Values estimated by a neural network for real and hypothetical materials:

crystal, symmetry, system, functional, remark, result
"Hf–Y–Ti–Al–O glass (16.6 at.% Hf, 7.4 at.% Y, 6.7 at.% Ti, 4.6 at.% Al and 64.7 at.% O)", -, -, ML-r²SCAN+rVV10, a learned potential made the glass, Young's modulus 137 GPa
monolayer α-In2Se3 (octahedral In down) on Sn(100), -, -, ML-r²SCAN+rVV10 with HSE06 band edges, this method failed a lab check, electron barrier -0.5 eV
"Hf–Sr–Sc–O glass (16.6 at.% Hf, 14.2 at.% Sr, 8.7 at.% Sc and 60.5 at.% O)", -, -, ML-r²SCAN with HSE06's shift, a learned potential made the glass; this method failed a lab check, estimated Tauc gap 5.4 eV
K₉Ba₂Te₇, P2₁, -, ML-r²SCAN+rVV10, -, formation energy -1.4 eV per atom
BaNi₃Se₄, P6/mmm, -, ML-HSE06, -, estimated band gap 0.8 eV
LaZn₅(0001) [P6/mmm] on top of AlInN₂(100) [Pmc2₁] [wurtzite (11-20)], -, -, ML-r²SCAN+rVV10 with HSE06 band edges, this method failed a lab check, electron barrier 0.7 eV
Be₄Hg₂Ge₃O₁₂, Pc, -, ML-r²SCAN, -, shear modulus 57 GPa
zirconium silicon sulfide/ML WSSe (S side down) contact, -, -, ML-r²SCAN+rVV10, -, unrelaxed work of separation 0.3 J/m²
CsSn₂ReBr₈, P1̄, -, ML-r²SCAN+rVV10, -, formation energy -0.9 eV per atom
SrSc₂Ga₂O₇, Cmcm, -, ML-r²SCAN, -, formation energy -3.0 eV per atom
CaZnGeP₂Te, R3m, -, ML-r²SCAN, -, estimated band gap 0.0 eV
LaB₂Si(110) surface, I4̄, -, ML-r²SCAN, -, surface energy 1.2 J/m²
Mg₄Zn₂Sn₃O₁₂, P2₁, -, ML-r²SCAN, -, mean linear thermal expansion at 300 K 7 ppm/K
Ca₂Y₂In₃PdPt₅(0001) surface, R3, -, ML-r²SCAN, -, surface energy 1.0 J/m²
V2AlTi, P63/mmc, -, ML-r²SCAN, -, mean linear thermal expansion at 300 K 9 ppm/K
L10 CoPd(104) surface, -, -, ML-r²SCAN, -, work function 4.7 eV
Cu₂CdSnTe₂S₂, C2, oxygen interstitial (Oᵢ), "an ML model of the study of a defect (r²SCAN+rVV10, against HSE06's band edges)", further charges may be stable, "defect's formation energy in mid-gap, under the growth that favours it 1.8 eV"
MnGaAsO5, Pbam, (011) surface, ML-r²SCAN+U, -, ionization potential 6.2 eV
C16H8Br2F4N2, P-1, -, ML-r²SCAN+rVV10, -, formation energy -0.2 eV per atom
Mg2AuSc, P21/m, (11-2) surface, ML-RPBE, -, adsorption energy of CO by RPBE -1.4 eV
amorphous Al52Si48 oxynitride with 50% N, -, -, ML-r²SCAN with HSE06's shift, a learned potential made the glass; this method failed a lab check, estimated Tauc gap 4.9 eV
ZnGa₂SiAs₄, I4̄2m, lithium substituting for zinc (Li_Zn), ML-HSE06, further charges may be stable, transition level above valence band (0/-1) 0.0 eV
Ni(111) on B2O3(01−11) (trigonal boria structure), -, -, ML-r²SCAN+rVV10, this method failed a lab check, work of separation 0.5 J/m²
Sb-doped Cu at 450 K, -, -, ML-r²SCAN, -, free energy of segregation to grain boundaries -0.7 eV
Y₂MgGe₂(301) surface, P4/mbm, -, ML-r²SCAN, -, work function 3.6 eV
Au-doped Cu at 500 K, -, -, ML-r²SCAN, -, free energy of segregation to grain boundaries -0.3 eV
Ca₉WSe₈O₃, P3̄m1, -, ML-HSE06, -, electronic permittivity 5.2
LaRu2 on InP(001), -, -, ML-r²SCAN with HSE06 band edges, this method failed a lab check, electron barrier 0.0 eV
"Al–In–Ga–O glass (30 at.% Al, 6.8 at.% In, 3.2 at.% Ga and 60 at.% O)", -, -, ML-r²SCAN, a learned potential made the glass, static dielectric constant 10
calcium indium sulfide, Fddd, chromium substituting for indium (Cr_In), ML-r²SCAN with HSE06 band edges, further charges may be stable, transition level above valence band (0/-1) 2.2 eV
Si₂Sb₂O₇(100) surface, Cmc2₁, -, ML-r²SCAN+rVV10, -, surface energy 0.8 J/m²
LaSbS₃, P2₁/c, -, ML-r²SCAN+rVV10, -, bulk modulus 36 GPa